To the reader: each result here is what a machine-learned model estimates the named functional would give, not a calculation or measurement. Some random noise has been added.

Evaluating the cumulative binding energy for a vacancy whose nearest neighbours include one Se and two B in Ge (Fd-3m) (remark: all defects neutral) with ML-estimated HSE06 gives 2.49 eV.
For the pair binding energy for one O atom in place of a host Si atom paired with one F atom in place of a host Ge atom at nearest-neighbour distance in SiGe (remark: all defects neutral), the ML-estimated HSE06 value is 2.10 eV.
Result for the vacancy-dopant cluster As3GaV in silicon, ML-estimated HSE06 level, overall cluster binding energy (all species neutral, positive when more stable than the fully separated parts): about 7.0 eV.
Here the binding energy for a single O atom replacing Ge in the first coordination shell of the Li interstitial in SiGe (F-43m) (remark: all defects neutral) is given by ML-estimated HSE06 as about 1.2 eV.
This section concerns the first-neighbour pair formed by one Zn atom in an interstitial position and an extra O atom between lattice sites in Ge, whose pair dissociation energy (energy needed to split the neutral pair into isolated neutral defects) in ML-estimated HSE06 is 0.8 eV.
ML-estimated HSE06 | W at an interstitial site attached to a vacant site bordered by three Te in substitutional positions in germanium | attachment energy (one extra neutral interstitial joining a neutral cluster, positive if bound) | 1.7 eV
The table lists the ML-estimated HSE06 total binding energy (neutral cluster relative to all its separate neutral parts, positive if bound) for the vacancy-dopant cluster BiSn2V in germanium as 2.5 eV.
We report the ML-estimated HSE06 binding energy (drop in energy from two distant neutral defects to one neutral pair) for one Au atom in place of a host Ge atom immediately neighbouring Li substituting for Ge in SiGe (F-43m) as 0.70 eV.
When the vanadium interstitial bound to a complex of one vacancy and three Zn on adjoining lattice sites in Si (remark: all defects neutral) is treated with ML-estimated HSE06, the binding energy of the added interstitial is 1.8 eV.
The entry for the vacancy-centred Ge3V cluster in silicon after capturing interstitial Cl (remark: all defects neutral) records the ML-estimated HSE06 stepwise interstitial binding energy as 3.5 eV.
[ML-estimated HSE06] The neutral complex binding energy for SiGe (F-43m) containing Mg on the Si sublattice and substitutional La on the Si site as nearest neighbours is 0.9 eV.
Property: interstitial trapping energy; system: Co at an interstitial site bound to the dopant-decorated vacancy Sb3V in germanium (remark: all defects neutral); ML-estimated HSE06 value: 2.5 eV.
